Rough figures, taken from calculations and perturbed at random

[approximate HSE] monoclinic HfO2, vacancy-vacancy pair (V_O–V_O): binding energy (positive if they attract) (v_O(0) + v_O(0) → v_O–v_O(0)) = 0.13 eV
[approximate HSE] 4H-SiC (space group P6_3mc, #186), boron substituting for silicon neighboring vanadium substituting for silicon: binding energy (positive if they attract) (between neutral defects) = 1.52 eV